# Approximate values from a learned model

CuSnF5 (P-1) by ML-PBEsol+U → max. polar LO freq. 601 1/cm
BaMn2As2Ru4O18 (Pbam) by ML-r2SCAN → max. polar LO freq. 830 1/cm
BaCaCr2O8 (R-3) by ML-r2SCAN → max. polar LO freq. 1002 1/cm
Na3As3Se13S2 (R3m) by ML-r2SCAN and r2SCAN+rVV10 → max. polar LO freq. 349 1/cm
Li2BO2(OH) (Pnma) by ML-r2SCAN → max. polar LO freq. 3271 1/cm
Ba4Mn3TeO12 (P-421c) by ML-r2SCAN+U and HSE06 → max. polar LO freq. 776 1/cm
Mg2UO2(PO4)2 (C2/m) by ML-r2SCAN and HSE06 → max. polar LO freq. 1246 1/cm
Cs2Tl3F5 (C2/m) by ML-r2SCAN → max. polar LO freq. 331 1/cm